Estimated by a model fitted to DFT

Within ML-HSE06 hybrid DFT, the (Sc(Zr)–Zn(Zr)) defect complex in baddeleyite (zirconium(IV) oxide) is found to have a binding energy (positive if they attract) (Sc_Zr(0) + Zn_Zr(+1) → Sc_Zr–Zn_Zr(+1)) of 0.82 eV.

Within estimated HSE06 hybrid DFT, the (Na(Si)–Se(O)) defect complex in low quartz (silicon(IV) oxide) is found to have a binding energy (positive if they attract) (between neutral defects) of 4.94 eV.

Within surrogate HSE06 hybrid DFT, the (Cr(i)–Ga(i)) defect complex in gallium monoarsenide is found to have a binding energy (positive if they attract) (Cr_i(+1) + Ga_i(+2) → Cr_i–Ga_i(+3)) of 0.13 eV.

The (Ag(Ge)–Lu(Ge)) defect complex in hexagonal germanium(IV) oxide was studied in ML-predicted HSE06 hybrid DFT, where its binding energy (positive if they attract) (Ag_Ge(0) + Lu_Ge(0) → Ag_Ge–Lu_Ge(0)) equals 1.66 eV.

The (As(P)–In(i)) defect complex in indium monophosphide was studied in surrogate HSE06 hybrid DFT, where its binding energy (positive if they attract) (Fermi level at the conduction band's bottom) equals 0.23 eV.

The (N(Si)–Li(i)) defect complex in elemental silicon was studied in surrogate HSE06 hybrid DFT, where its binding energy (positive if they attract) (between neutral defects) equals 1.45 eV.

Within surrogate HSE06 hybrid DFT, a vacancy of N next to interstitial Na in wurtzite GaN (P63mc) is found to have a binding energy (positive if they attract) (Fermi level at the valence band's top) of -1 eV.

Within ML-estimated HSE06 hybrid DFT, the (Mg(Zr)–N(O)) defect complex in hafnium zirconate (Pc) (ordered arrangement of the alloy atoms) is found to have a binding energy (positive if they attract) (Mg_Zr(-2) + N_O(+5) → Mg_Zr–N_O(+3)) of 3.34 eV.

The (P(C)–K(i)) defect complex in diamond (carbon) was studied in estimated HSE06 hybrid DFT, where its binding energy (positive if they attract) (between neutral defects) equals 1.08 eV.

Within ML-predicted HSE06 hybrid DFT, the (As(C)–Te(C)) defect complex in 4H-carborundum (P6_3mc) is found to have a binding energy (positive if they attract) (As_C(+1) + Te_C(0) → As_C–Te_C(+1)) of -0.14 eV.

A defect pair of Ga-site Re and vanadium in an interstitial position in gallium monophosphide was studied in ML-HSE06 hybrid DFT, where its binding energy (positive if they attract) (Re_Ga(0) + vanadium_i(+1) → Re_Ga–vanadium_i(+1)) equals 0.8 eV.

Interstitial Li next to interstitial N in β-Ga2O3 (C2/m) was studied in ML-HSE06 hybrid DFT, where its binding energy (positive if they attract) (Li_i(+1) + N_i(0) → Li_i–N_i(+1)) equals 0.26 eV.

The (Ga(Sn)–Na(Sn)) defect complex in rutile tin(IV) oxide (P4_2/mnm) was studied in ML-predicted HSE06 hybrid DFT, where its binding energy (positive if they attract) (between neutral defects) equals 1.35 eV.

Within ML-HSE06 hybrid DFT, the (Hf(Ga)–Zr(In)) defect complex in indium gallium zinc oxide (P2/m) (ordered arrangement of the alloy atoms) is found to have a binding energy (positive if they attract) (between neutral defects) of -0.08 eV.

Within estimated HSE06 hybrid DFT, the (Ca(In)–Cl(i)) defect complex in bixbyite diindium trioxide is found to have a binding energy (positive if they attract) (Ca_In(-1) + Cl_i(+1) → Ca_In–Cl_i(0)) of 0.81 eV.

The (Y(Ca)–Zn(Ca)) defect complex in fluorite calcium difluoride was studied in ML-estimated HSE06 hybrid DFT, where its binding energy (positive if they attract) (between neutral defects) equals 1.31 eV.

The (Mg(Al)–K(i)) defect complex in α-aluminum(III) oxide (R-3c) was studied in estimated HSE06 hybrid DFT, where its binding energy (positive if they attract) (Mg_Al(-1) + K_i(-1) → Mg_Al–K_i(-2)) equals 0.04 eV.

Within ML-predicted HSE06 hybrid DFT, the (B(Si)–Mg(Si)) defect complex in hafnium(IV) silicate (I4_1/amd) is found to have a binding energy (positive if they attract) (B_Si(0) + Mg_Si(+1) → B_Si–Mg_Si(+1)) of 1.28 eV.

The (Si(Hf)–Li(i)) defect complex in baddeleyite-type hafnium(IV) oxide was studied in ML-estimated HSE06 hybrid DFT, where its binding energy (positive if they attract) (between neutral defects) equals 1.8 eV.

Within estimated HSE06 hybrid DFT, the (Hf(Mo)–Y(Mo)) defect complex in 2H-moly disulfide is found to have a binding energy (positive if they attract) (Hf_Mo(0) + Y_Mo(-1) → Hf_Mo–Y_Mo(-1)) of 0.33 eV.

Within ML-HSE06 hybrid DFT, Fe on Ga's site next to Sn on In's site in CuAu-I ordered InGaAs2 (P-4m2) (an ordered alloy) is found to have a binding energy (positive if they attract) (Fe_Ga(-1) + Sn_In(+1) → Fe_Ga–Sn_In(0)) of 0.27 eV.

Within ML-predicted HSE06 hybrid DFT, the (F(O)–Li(i)) defect complex in magnesium monoxide is found to have a binding energy (positive if they attract) (F_O(+1) + Li_i(+1) → F_O–Li_i(+2)) of -0.48 eV.

Within ML-predicted HSE06 hybrid DFT, the (Mn(Ti)–V(Sr)) defect complex in antiferrodistortive strontium titanium trioxide is found to have a binding energy (positive if they attract) (Mn_Ti(-1) + v_Sr(-2) → Mn_Ti–v_Sr(-3)) of -0.16 eV.

Within estimated HSE06 hybrid DFT, Ba on Si's site next to interstitial H in beta-Si3N4 (P63/m) is found to have a binding energy (positive if they attract) (Ba_Si(-2) + H_i(-1) → Ba_Si–H_i(-3)) of -0.64 eV.